About these data: all values are estimated by a machine-learned model of the named method and are neither calculated nor measured. Some random noise has been added.

We report the ML-estimated hybrid DFT (HSE06) binding energy (positive if they attract) (between neutral defects) for interstitial Ag next to interstitial Cr in diamond cubic Si (Fd-3m) as 0.78 eV.
When the C-Pt pair (C_O–Pt_i) in anatase (TiO2) is treated with ML-estimated hybrid DFT (HSE06), the association energy (neutral defects, positive if bound) is 3.71 eV.
For a layer of TiAl(101) on a substrate of PtCoO₂(011̄2) (delafossite structure) with 4.3 atoms/nm² of S sandwiched between them (remark: not checked against measurements), the work of separation (relaxed separated slabs minus the joined interface, per unit area, with the impurity on its preferred side) expected from ML-estimated DFT (r2SCAN) is about 1.0 J m-2.
For the Nb(110)/PtCoO₂(011̄2) (delafossite structure) interface after the addition of H at a dose of 2.2e14 cm^-2 (remark: this method has passed no lab check, and failed one on pairs that react), the ML-estimated r²SCAN+rVV10 work of separation (relaxed, with the impurity staying on whichever surface gives the lower energy) is 3.75 J m-2.
System: an O vacancy defect complexed with a substitutional Zn impurity at the N site in disilicon dinitride oxide (Cmc2_1); functional: ML-estimated hybrid DFT (HSE06); complex binding energy for neutral pair from neutral constituents (isolated defects minus complex): about 3.14 eV.
As for Cu(111) deposited over 1.1e15 atoms/cm² of O on Al-terminated Nb₂AlC(0001) (211 MAX structure) (remark: not checked against measurements), the relaxed work of separation with ML-estimated DFT (r2SCAN) comes out at about 0.6 J m-2.
The best-site segregation energy that ML-estimated DFT (r2SCAN) assigns to a substitutional B atom at the plane of contact between Li and Si(111) (remark: an idealized interface) is -0.5 eV.
ML-estimated DFT (r2SCAN) puts the solute segregation energy (energy with the dopant at its preferred interface site less that with it in the semiconductor) for the Fe interstitial at the interface of Mg on SiGe(100) (remark: an idealized interface) at -1.9 eV.
